Machine-learning estimates, not calculations

crystal  theory  remark  work of separation [J/m²]
R-3m Sb(0001) on P63/mmc Hf(0001)  ML-estimated r²SCAN+rVV10  -  1.91
cubic ZrIr$_{3}$(111)/tetragonal NbPd$_{3}$(112)  ML-estimated r²SCAN+rVV10  -  5.15
orthorhombic FeAl$_{6}$(111)/rhombohedral Al$_{2}$O$_{3}$(01$\bar{1}$2)  ML-estimated r²SCAN+rVV10  this method failed a lab check: work of separation  1.62
Cu(001)/rutile-structured GeO$_{2}$(101) interface  ML-estimated r²SCAN+rVV10  this method failed a lab check: a work of adhesion's change between two substrates  1.68
I4/mmm Bi2O2Se(103) on P63/mmc CuAlO2(10-10)  ML-estimated r²SCAN+rVV10  -  0.9
hexagonal Ni$_{3}$N(10$\bar{1}$1)/tetragonal HfH$_{2}$(101)  ML-estimated r²SCAN+rVV10  -  3.58
R-3m Bi(0001) on P63/mmc Mg(10-10)  ML-estimated r²SCAN+rVV10  -  0.74
Pnma Pt3Ge2(001) on Pm-3m ZrIr3(100)  ML-estimated r²SCAN+rVV10  -  3.86
P4/nmm SnO(001) on P4/nmm SrTiN2(001)  ML-estimated r²SCAN+rVV10  -  0.52
trigonal BiPO$_{4}$(10$\bar{1}$0)/cubic InSb(110)  ML-estimated r²SCAN+rVV10  -  0.4
δ-NbN(100)/tetragonal Nb$_{3}$B$_{2}$(110)  ML-estimated r²SCAN+rVV10  -  3.25
Pnnm FeAs2(001) on I41/a CaWO4(101)  ML-estimated r²SCAN+rVV10  -  0.69
P-3m1 Ta2C(10-10) on P63/mmc NiSb(0001)  ML-estimated r²SCAN+rVV10  -  4.67
Ta(110) on WSi2(110) (molybdenum disilicide structure)  ML-estimated r²SCAN+rVV10  this method has passed no lab check, and failed one on pairs that react  4.96
orthorhombic Cu$_{3}$Sn(100)/wurtzite-derived Zn$_{2}$PN$_{3}$(100)  ML-estimated r²SCAN+rVV10  this method failed a lab check: work of separation  1.36
B20 PdGa(100)/cubic AgSbF$_{6}$(100)  ML-estimated r²SCAN+rVV10  this method failed a lab check: work of separation  1.09
cubic SrTl(100)/L21 Co$_{2}$FeAl(100)  ML-estimated r²SCAN+rVV10  -  3.04
In(101)/B-terminated AlB$_{2}$(0001) interface  ML-estimated r²SCAN+rVV10  this method has passed no lab check, and failed one on pairs that react  1.38
Im-3m Cs(100) on P4/mmm TaRu(101)  ML-estimated r²SCAN+rVV10  -  1.04
CaCu5-type ThIr$_{5}$(11$\bar{2}$1)/trigonal Li$_{2}$ZrF$_{6}$(10$\bar{1}$1)  ML-estimated r²SCAN+rVV10  this method failed a lab check: work of separation  0.74
Au(001)/Li$_{3}$PO$_{4}$(010) interface  ML-estimated r²SCAN+rVV10  this method failed a lab check: a work of adhesion's change between two substrates  0.59
cubic TaC(100)/B$_{27}$-TiB(001)  ML-estimated r²SCAN+rVV10  -  4.55
tetragonal Mo$_{3}$B$_{2}$(110)/fcc Co(110)  ML-estimated r²SCAN+rVV10  -  5.5
P63/mmc Mg(0001) on Fd-3m LaRu2(100)  ML-estimated r²SCAN+rVV10  -  2.32
β-PbF$_{2}$(111)/cubic CdSe(111)A  ML-estimated r²SCAN+rVV10  -  0.66
hexagonal Hf$_{5}$Si$_{3}$(10$\bar{1}$0)/hexagonal MoC(11$\bar{2}$0)  ML-estimated r²SCAN+rVV10  -  4.33
cubic CdF$_{2}$(111)/cubic NaF(100)  ML-estimated r²SCAN+rVV10  -  0.46
Pt(111)/NiGe(011) interface  ML-estimated r²SCAN+rVV10  this method has passed no lab check, and failed one on pairs that react  3.43
Pca21 HfO2(100) on I4/mcm Ba3SiO5(001)  ML-estimated r²SCAN+rVV10  -  1.41
R-3c TeO3(01-12) on R-3c Cr2O3(01-12)  ML-estimated r²SCAN+rVV10  -  2.12
hexagonal Ta$_{4}$AlC$_{3}$(0001)/hexagonal K$_{3}$Bi(10$\bar{1}$0)  ML-estimated r²SCAN+rVV10  this method failed a lab check: work of separation  1.07
TiSi$_{2}$(010) (Cmcm)/fcc Pd(110)  ML-estimated r²SCAN+rVV10  -  4.42